| formula | symmetry | method | c_v at 298 K [kJ/(kg K)] |
|---|---|---|---|
| tetragonal KPO2N2H4 | P43212 | ML-DFT (r2SCAN) | 0.98 |
| monoclinic TiPd15B8 | Cm | ML-DFT (r2SCAN) | 0.295 |
| hexagonal VPt3O8 | P63mc | ML-DFT (r2SCAN) | 0.282 |
| trigonal Hf6Rh7Al16 | P-31m | ML-DFT (r2SCAN) | 0.288 |
| cubic Cs2HfBr6 | Fm-3m | ML-r²SCAN+rVV10 | 0.238 |
| orthorhombic Sr2CaGa4O9 | Pmn21 | ML-DFT (r2SCAN) | 0.488 |
| monoclinic CaAu2Se3S | C2/c | ML-DFT (r2SCAN) | 0.233 |
| monoclinic Pa6NbFeO16 | P2/m | ML-DFT (r2SCAN) | 0.279 |